Machine-learning estimates, not calculations

Compound; Functional; Remark; Work of separation [J/m²]
ScN(001) covered by Be(0001); ML-predicted r²SCAN+rVV10; this method failed its lab check; 1.4
fcc Co(111) grown on V(100); ML-predicted r²SCAN+rVV10; -; 4.5
Ta3B2(100) grown on NiSb2(010); ML-predicted r²SCAN+rVV10; -; 2.9
HfB2(11-20) grown on NdCd(100); ML-predicted r²SCAN+rVV10; -; 3.5
TiSi2(111) (Fddd) grown on CaCrO4(101); ML-predicted r²SCAN+rVV10; this method failed a lab check: work of separation; 0.8
Zr2InN(0001) grown on Nb5Si3(110); ML-predicted r²SCAN+rVV10; -; 3.8
NdAlO3(11-20) grown on Te(10-10); ML-predicted r²SCAN+rVV10; -; 0.4
LaB6(111) covered by Ca(111); ML-predicted r²SCAN+rVV10; this method has passed no lab check, and failed one on pairs that react; 1.6
Lu(10-10) grown on Ag(110); ML-predicted r²SCAN+rVV10; -; 2.6
TiTe2(0001) grown on Ir2P(110); ML-predicted r²SCAN+rVV10; -; 1.1
V2MoO8(010) grown on SrMg2As2(0001); ML-predicted r²SCAN+rVV10; -; 1.3
BaWO4(101) covered by W(110); ML-predicted r²SCAN+rVV10; this method failed a lab check: a work of adhesion's change between two substrates; 0.6
Im-3m W(111) on Cmcm ZrSi2(010); ML-predicted r²SCAN+rVV10; -; 5
P6222 NbGe2(0001) on P-3m1 MgBe2N2(0001); ML-predicted r²SCAN+rVV10; this method failed a lab check: work of separation; 1.4
TiGa3(101) grown on GeS(001); ML-predicted r²SCAN+rVV10; this method failed a lab check: work of separation; 0.8
SrGa4(103) grown on ScSe(100); ML-predicted r²SCAN+rVV10; -; 0.9
ZrNi3(10-11) grown on SrN6(113); ML-predicted r²SCAN+rVV10; this method failed a lab check: work of separation; 1.2
F-43m GaSb(110) on P63/mmc WSe2(0001); ML-predicted r²SCAN+rVV10; -; 0.2
CaTiO3(100) grown on SrTiO3(110); ML-predicted r²SCAN+rVV10; -; 2.8
P63/mmc CuAlO2(10-10) on P4/nmm Bi2OS2(001); ML-predicted r²SCAN+rVV10; -; 0.4
Pm-3m Fe4N(110) on Fd-3m SrPd2(100); ML-predicted r²SCAN+rVV10; -; 2.6
P63/mmc Dy(0001) on I4/mcm Mo5Ge3(110); ML-predicted r²SCAN+rVV10; -; 3.4
ferroelectric orthorhombic HfO2(110) grown on P2O5(100); ML-predicted r²SCAN+rVV10; -; 0.8
Rh(111) on InTaO4(−111) (wolframite structure); ML-predicted r²SCAN+rVV10; this method failed a lab check: a work of adhesion's change between two substrates; 1.5
PbS(111) grown on KAuO2(001); ML-predicted r²SCAN+rVV10; -; 0.3
WP2(111) grown on TiIr3(100); ML-predicted r²SCAN+rVV10; -; 4.1
Pm-3m TiRu(100) on F-43m TiPtSn(100); ML-predicted r²SCAN+rVV10; this method failed a lab check: work of separation; 3.4
Hf-terminated SrHfO3(010) covered by Cd(0001); ML-predicted r²SCAN+rVV10; this method failed a lab check: a work of adhesion's change between two substrates; 0.7
Nd2O2Se(0001) grown on RbPrSe2(0001); ML-predicted r²SCAN+rVV10; -; 0.2
Ta2Se(001) grown on NaMgF3(010); ML-predicted r²SCAN+rVV10; this method failed a lab check: work of separation; 0.3
I4/mcm Mo5Ge3(110) on P63/mmc Os(10-11); ML-predicted r²SCAN+rVV10; -; 5.6
TlAsS2(001) grown on cubic CsPbBr3(100); ML-predicted r²SCAN+rVV10; -; 0.4